Machine-learning estimates for real and hypothetical materials (not first-principles results):

crystal	space group	system	theory	remark	result
monolayer ZrNCl on Os(0001)	-	-	ML-r2SCAN+rVV10	-	unrelaxed work of separation 0.36 J/m²
monoclinic ordered Sc₃PTe₁.₅S₀.₅	C2/m	-	ML-r2SCAN+rVV10	-	shear modulus 56 GPa
a-(SiO₂)₀.₉₇₄(Sc₂O₃)₀.₀₂₆	-	-	ML-HSE06 hybrid DFT	a learned potential made the glass	predicted gap with tail states 6.26 eV
P2S7	P21/c	interstitial H, in the growth that favours it most	ML-r2SCAN+rVV10 with HSE06 band edges	further charges may be stable	formation energy with Fermi level in mid gap 1.33 eV
(1 0 1) β-lutetium pyrosilicate surface	-	-	ML-r2SCAN meta-GGA	-	surface energy 1.28 J/m²
AlAsP (P fraction 0.25)/GaAsP (P fraction 0.875) heterojunction, (001) orientation, at the in-plane lattice constant of GaAs	-	-	ML-HSE06+SOC	this method failed a lab check	hole barrier from the first layer into the second -0.43 eV
Au(110)/1L-ZrS₃ junction	-	-	ML-r2SCAN+rVV10	-	unrelaxed work of separation 0.71 J/m²
TiP on BP(001)	-	-	ML-r2SCAN with HSE06 band edges	this method failed a lab check	electron barrier 0.98 eV